Surrogate-model predictions

1. Pm-3m VRh3(100)/P-42_1c Pd4Se(110) junction: surrogate r2SCAN+rVV10 ideal work of separation (W_sep) 4.63 J m-2
2. Fm-3m SrS(100)/C2/m Ga4GeO8(20-1) junction: surrogate r2SCAN+rVV10 ideal work of separation (W_sep) 0.53 J m-2
3. I4/mcm Zr2Si(001)/R-3m KHoS2(0001) junction: surrogate r2SCAN+rVV10 (remark: this method failed a lab check: work of separation) ideal work of separation (W_sep) 0.38 J m-2
4. R-3m NaLuS2(10-14) on Pm-3m KMgF3(100): surrogate r2SCAN+rVV10 ideal work of separation (W_sep) 0.86 J m-2
5. Pnma Co2Si(100)/Cmmm Ta5B6(010) junction: surrogate r2SCAN+rVV10 ideal work of separation (W_sep) 6.25 J m-2
6. P-3m1 Ge2Sb2Te5(0001)/P-62m CaAgP(10-10) junction: surrogate r2SCAN+rVV10 ideal work of separation (W_sep) 0.85 J m-2
7. I4/mmm HfH2(101)/Pnma BaH2(100) junction: surrogate r2SCAN+rVV10 (remark: this method failed a lab check: work of separation) ideal work of separation (W_sep) 1.21 J m-2
8. P-3m1 MgI2(0001)/R-3c TeO3(01-12) junction: surrogate r2SCAN+rVV10 ideal work of separation (W_sep) 0.34 J m-2
9. CuZn(110) in contact with YVO4(110): surrogate r2SCAN+rVV10 (remark: this method failed a lab check: a work of adhesion's change between two substrates) separation work 0.57 J m-2
10. Pt(001) in contact with KMgF3(110): surrogate r2SCAN+rVV10 (remark: this method failed a lab check: a work of adhesion's change between two substrates) separation work 0.55 J m-2
11. Fd-3m Gd2Ti2O7(100)/Fm-3m Cs2PbCl6(100) junction: surrogate r2SCAN+rVV10 ideal work of separation (W_sep) 0.75 J m-2
12. Fm-3m Ni(100)/Fm-3m ZrO2(110) junction: surrogate r2SCAN+rVV10 (remark: this method failed a lab check: work of separation) ideal work of separation (W_sep) 1.94 J m-2
13. Pm-3m ZrRu(100)/P6_3/mmc NbSe2(0001) junction: surrogate r2SCAN+rVV10 ideal work of separation (W_sep) 3.08 J m-2
14. P-3m1 TiS2(0001)/R-3c Ga2O3(10-11) junction: surrogate r2SCAN+rVV10 ideal work of separation (W_sep) 0.33 J m-2
15. Pmn2_1 Cu2ZnSiS4(010)/P6_3/mmc GaS(0001) junction: surrogate r2SCAN+rVV10 ideal work of separation (W_sep) 0.31 J m-2
16. P4/nmm ZrS(001)/P6_3/mmc Zr2N2S(0001) junction: surrogate r2SCAN+rVV10 (remark: this method failed a lab check: work of separation) ideal work of separation (W_sep) 0.81 J m-2